ML estimates for possibly hypothetical materials:

- orthorhombic Cu7Zn4ScSiGe [Pmmm, no. 47]: ML-DFT-r2SCAN plasma frequency ω_p 5.36 eV
- orthorhombic AlCo2Gd6 [Immm, no. 71]: ML-DFT-r2SCAN plasma frequency ω_p 1.70 eV
- orthorhombic Cu2Ca3Si3 [Cmcm, no. 63]: ML-DFT-r2SCAN plasma frequency ω_p 3.18 eV
- Sc5Si6 [Cmcm]: ML-DFT-r2SCAN plasma frequency ω_p 2.93 eV
- rhombohedral RhPd3O8 [R-3m, no. 166]: ML-r2SCAN+rVV10 plasma frequency ω_p 0.99 eV
- Ce3Pt3Si [C2/m]: ML-DFT-r2SCAN plasma frequency ω_p 1.90 eV
- monoclinic La9Mg4SiIr7 [P2_1/m, no. 11]: ML-DFT-r2SCAN plasma frequency ω_p 1.91 eV
- monoclinic Mg8La2Sr [C2/m, no. 12]: ML-DFT-r2SCAN plasma frequency ω_p 2.63 eV
- Y2Ni4InGe3 [P-4m2]: ML-DFT-r2SCAN plasma frequency ω_p 4.59 eV
- monoclinic Np2FrF8 [C2/m, no. 12]: ML-r2SCAN+U plasma frequency ω_p 0.33 eV
- monoclinic FeCuSe4 [P2_1/c, no. 14]: ML-DFT-r2SCAN ħω_p (r²SCAN) 2.29 eV
- hexagonal Mg3Ga2Si3Au4 [P-62m, no. 189]: ML-DFT-r2SCAN plasma frequency ω_p 4.66 eV
- cubic AgPtMg2 [Fm-3m, no. 225]: ML-DFT-r2SCAN plasma frequency ω_p 7.89 eV
- tetragonal Cu2LiGeS4 [I-42m, no. 121]: ML-DFT-r2SCAN plasma frequency ω_p 2.25 eV
- rhombohedral UNp3Hf12C12N4 [R-3m, no. 166]: ML-DFT-r2SCAN plasma frequency ω_p 2.50 eV
- triclinic Ni7VZr4HfP6 [P1, no. 1]: ML-DFT-r2SCAN plasma frequency ω_p 1.41 eV
- monoclinic SnAgBa2 [P2_1/m, no. 11]: ML-DFT-r2SCAN plasma frequency ω_p 1.77 eV
- tetragonal Mg5Te4Cl [I4/m, no. 87]: ML-r2SCAN+rVV10, from the Fermi surface average unscreened plasma frequency 3.18 eV
- tetragonal Ir3CoMo4 [I4/mmm, no. 139]: ML-DFT-r2SCAN plasma frequency ω_p 5.60 eV
- monoclinic Pt2Ba6P [C2/m, no. 12]: ML-DFT-r2SCAN plasma frequency ω_p 1.64 eV
- orthorhombic GaPdBaSe3 [Pnma, no. 62]: ML-r2SCAN+rVV10 plasma frequency ω_p 1.60 eV
- Fe2CuSn2GePt9 [P4mm]: ML-DFT-r2SCAN plasma frequency ω_p 4.13 eV
- orthorhombic Sc3Bi2O8 [Immm, no. 71]: ML-DFT-r2SCAN plasma frequency ω_p 1.54 eV
- orthorhombic BiPt3S [Pmmn, no. 59]: ML-r2SCAN+rVV10 plasma frequency ω_p 3.73 eV